ML estimates for materials that may not exist (not first-principles results)

| compound | space group | system | method | remark | result |
|---|---|---|---|---|---|
| tetragonal Mg4Pd5Sb | P4/mmm | - | ML-r²SCAN | - | −Re(ε)/Im(ε) at a wavelength of 633 nm 0.9 |
| Ni5Si | Amm2 | - | ML-r²SCAN | - | C13 156 GPa |
| monoclinic BiSbS3 | P2/m | Bi_Sb, in the growth environment that most promotes this defect | ML-r2SCAN+rVV10 with HSE06 band edges | further charges may be stable | formation energy at the VBM for charge state +2 -0.1 eV |
| cubic Mo3Co3N | Fd-3m | - | ML-r²SCAN | - | universal anisotropy 0.09 |
| rhombohedral Y2VIn3 | R-3m | - | ML-r²SCAN | - | θ_Debye 306 K |
| NaTaN2 | R-3m | - | ML-DD-r2SCANH with spin-orbit coupling | - | DD-r2SCANH minimum direct gap minus fundamental gap 0.60 eV |
| monoclinic Ga7TcSi8O28 | P2 | - | ML-r²SCAN | - | C12 103 GPa |
| monoclinic Ca3In4Cu2Si4Au3 | C2/m | - | ML-r²SCAN | - | spectral reflectance R(λ) at 650 nm 54 % |